Predictions of a model fitted to DFT.

Mn8SiGe3PtSe3 (Cm)
functional: ML-r2SCAN
energy of cohesion: 3.8 eV atom⁻¹